Surrogate-model predictions

With estimated r2SCAN+rVV10, we obtain for ThRh₃(100) on a Ba₂OTe(001) substrate (remark: this method failed a lab check: work of separation) a W_sep of 1.44 J m-2. Calculations on iron(110)/Ti-terminated Ti₂AlN(0001) (211 MAX structure) with estimated r2SCAN+rVV10 (remark: this method has passed no lab check, and failed one on pairs that react) yield a W_sep of 5.2 J m-2. With estimated r2SCAN+rVV10, we obtain for I4/mcm TiSb2(101) on P4/nmm BiOI(001) (remark: this method failed a lab check: work of separation) a W_sep of 0.31 J m-2. Calculations on PrMg(110) on a scandium monogermanide (111) substrate with estimated r2SCAN+rVV10 yield a W_sep of 1.76 J m-2. With estimated r2SCAN+rVV10, we obtain for zirconium digermanide (001) on a tungsten monoboride (001) substrate a W_sep of 2.79 J m-2. With estimated r2SCAN+rVV10, we obtain for I41/amd YSi2(103) on Pm-3m NbRh3(110) a W_sep of 4.48 J m-2. Calculations on LaPt₂(110) on a hafnium diboride (101̄1) substrate with estimated r2SCAN+rVV10 yield a W_sep of 3.22 J m-2. With estimated r2SCAN+rVV10, we obtain for tetrairon nitride (100) on a copper(111) substrate a W_sep of 3.65 J m-2. Calculations on molybdenum phosphide (101̄0) on a scandium disilicate (010) substrate with estimated r2SCAN+rVV10 (remark: this method failed a lab check: work of separation) yield a W_sep of 0.68 J m-2. With estimated r2SCAN+rVV10, we obtain for Pnma PtSi(100) on P63/mmc AuSn(10-11) a W_sep of 2 J m-2. Calculations on ditungsten boride (001) on a diplatinum silicide (112) substrate with estimated r2SCAN+rVV10 yield a W_sep of 4.57 J m-2. With estimated r2SCAN+rVV10, we obtain for LiGa(111) on a hexagonal cadmium sulfide (0001)A substrate (remark: this method failed a lab check: work of separation) a W_sep of 1.5 J m-2.